Properties predicted by machine learning for materials that may not exist

melt-quenched amorphous Al0.58Si0.34B0.08Ox by ML-r²SCAN with HSE06's shift (remark: a learned potential made the glass; this method failed a lab check) → predicted Tauc gap 6.2 eV
melt-quenched amorphous Ge–As–Te–S (11 at.% Ge, 4 at.% As, 63 at.% Te and 22 at.% S) by ML-r²SCAN with HSE06's shift (remark: a learned potential made the glass; this method failed a lab check) → predicted Tauc gap 0.7 eV
melt-quenched amorphous aluminum magnesium oxynitride (Al0.88Mg0.12O0.576N0.576) by ML-r²SCAN with HSE06's shift (remark: a learned potential made the glass; this method failed a lab check) → predicted Tauc gap 4.0 eV
melt-quenched amorphous Al0.51Ti0.22Hf0.16Si0.11Ox by ML-r²SCAN with HSE06's shift (remark: a learned potential made the glass; this method failed a lab check) → predicted Tauc gap 4.4 eV
amorphous Sb21Ge9S50Se20 by ML-r²SCAN with HSE06's shift (remark: a learned potential made the glass; this method failed a lab check) → predicted Tauc gap 1.8 eV
melt-quenched amorphous Ge0.62Nb0.38Ox by ML-r²SCAN with HSE06's shift (remark: a learned potential made the glass; this method failed a lab check) → predicted Tauc gap 4.7 eV
melt-quenched amorphous Ta–Fe–Se (49 at.% Ta, 23 at.% Fe and 28 at.% Se) by ML-r²SCAN with HSE06's shift (remark: a learned potential made the glass; this method failed a lab check) → predicted Tauc gap 2.6 eV
melt-quenched amorphous Ge–Sb–Te (16 at.% Ge, 52 at.% Sb and 32 at.% Te) by ML-r²SCAN with HSE06's shift (remark: a learned potential made the glass; this method failed a lab check) → predicted Tauc gap 0.3 eV
amorphous Ge19S40Se41 by ML-r²SCAN with HSE06's shift (remark: a learned potential made the glass; this method failed a lab check) → predicted Tauc gap 2.0 eV
melt-quenched amorphous Ge–Sb–Se (6 at.% Ge, 28 at.% Sb and 66 at.% Se) by ML-r²SCAN with HSE06's shift (remark: a learned potential made the glass; this method failed a lab check) → predicted Tauc gap 1.4 eV
amorphous Ge53Si13Te24Se10 by ML-r²SCAN with HSE06's shift (remark: a learned potential made the glass; this method failed a lab check) → predicted Tauc gap 0.6 eV
melt-quenched amorphous boron silicon aluminum oxynitride (B0.69Si0.26Al0.05O0.748N0.588) by ML-r²SCAN with HSE06's shift (remark: a learned potential made the glass; this method failed a lab check) → predicted Tauc gap 5.0 eV
melt-quenched amorphous Y–Mg–As–Se (26 at.% Y, 23 at.% Mg, 7 at.% As and 44 at.% Se) by ML-r²SCAN with HSE06's shift (remark: a learned potential made the glass; this method failed a lab check) → predicted Tauc gap 2.5 eV
melt-quenched amorphous aluminum silicon scandium oxynitride (Al0.64Si0.29Sc0.07O0.658N0.658) by ML-r²SCAN with HSE06's shift (remark: a learned potential made the glass; this method failed a lab check) → predicted Tauc gap 4.6 eV
amorphous Ta49Si36Nb15 oxide by ML-r²SCAN with HSE06's shift (remark: a learned potential made the glass; this method failed a lab check) → predicted Tauc gap 4.7 eV
amorphous As79Pb16Ge5 oxide by ML-r²SCAN with HSE06's shift (remark: a learned potential made the glass; this method failed a lab check) → predicted Tauc gap 4.2 eV
melt-quenched amorphous Ge–As–Se (5 at.% Ge, 41 at.% As and 54 at.% Se) by ML-r²SCAN with HSE06's shift (remark: a learned potential made the glass; this method failed a lab check) → predicted Tauc gap 1.5 eV
melt-quenched amorphous Ti0.49Ta0.32Nb0.19Ox by ML-r²SCAN with HSE06's shift (remark: a learned potential made the glass; this method failed a lab check) → predicted Tauc gap 4.2 eV
melt-quenched amorphous Ge–Si–Te–Se (25 at.% Ge, 17 at.% Si, 45 at.% Te and 13 at.% Se) by ML-r²SCAN with HSE06's shift (remark: a learned potential made the glass; this method failed a lab check) → predicted Tauc gap 0.8 eV
melt-quenched amorphous hafnium silicon oxynitride (Hf0.64Si0.36O0.898N0.735) by ML-r²SCAN with HSE06's shift (remark: a learned potential made the glass; this method failed a lab check) → predicted Tauc gap 3.7 eV
amorphous Au74Hf26 oxynitride with 11% N by ML-r²SCAN with HSE06's shift (remark: a learned potential made the glass; this method failed a lab check) → predicted Tauc gap 3.0 eV
amorphous Sb18As13Co9Se60 by ML-r²SCAN with HSE06's shift (remark: a learned potential made the glass; this method failed a lab check) → predicted Tauc gap 1.4 eV
amorphous Mg0.57Al0.43OxNy (N/(N+O) = 0.07) by ML-r²SCAN with HSE06's shift (remark: a learned potential made the glass; this method failed a lab check) → predicted Tauc gap 4.2 eV
melt-quenched amorphous hafnium magnesium aluminum oxynitride (Hf0.7Mg0.27Al0.03O1.103N0.408) by ML-r²SCAN with HSE06's shift (remark: a learned potential made the glass; this method failed a lab check) → predicted Tauc gap 3.9 eV
melt-quenched amorphous Si–Te–Se–S (7 at.% Si, 29 at.% Te, 5 at.% Se and 59 at.% S) by ML-r²SCAN with HSE06's shift (remark: a learned potential made the glass; this method failed a lab check) → predicted Tauc gap 1.1 eV
melt-quenched amorphous Si0.68Y0.22Al0.1Ox by ML-r²SCAN with HSE06's shift (remark: a learned potential made the glass; this method failed a lab check) → predicted Tauc gap 6.6 eV
melt-quenched amorphous SiTaBOx (Si:Ta:B = 86:9:5) by ML-r²SCAN with HSE06's shift (remark: a learned potential made the glass; this method failed a lab check) → predicted Tauc gap 6.0 eV
melt-quenched amorphous Al0.54Hf0.29Si0.17Ox by ML-r²SCAN with HSE06's shift (remark: a learned potential made the glass; this method failed a lab check) → predicted Tauc gap 6.0 eV
melt-quenched amorphous Ta0.64Ti0.36Ox by ML-r²SCAN with HSE06's shift (remark: a learned potential made the glass; this method failed a lab check) → predicted Tauc gap 4.3 eV
melt-quenched amorphous ZrLuOx (Zr:Lu = 87:13) by ML-r²SCAN with HSE06's shift (remark: a learned potential made the glass; this method failed a lab check) → predicted Tauc gap 5.1 eV
amorphous Ge4Te81Sb15 by ML-r²SCAN with HSE06's shift (remark: a learned potential made the glass; this method failed a lab check) → predicted Tauc gap 0.5 eV
amorphous Nb93Hf7 oxide by ML-r²SCAN with HSE06's shift (remark: a learned potential made the glass; this method failed a lab check) → predicted Tauc gap 4.2 eV